Machine-learning estimates, not calculations

Calculations on P6̄m2 WC(101̄0) on top of Cmcm NiB(110) with estimated r²SCAN+rVV10 yield a work of separation of 3.96 J/m².
With estimated r²SCAN+rVV10, we obtain for Pnma Pt2Ge3(001) on I4/mcm Hf2Si(101) a work of separation of 3.38 J/m².